Estimated by a model fitted to DFT

Compound  Method  Remark  Work of separation [J/m²]
P4/mbm V3B2(201) grown on P4/nmm AgLaOS(001)  estimated r²SCAN+rVV10  this method failed a lab check: work of separation  2.3
Pn-3m Ag2O(110) grown on P4/nmm LaSF(001)  estimated r²SCAN+rVV10  -  1.2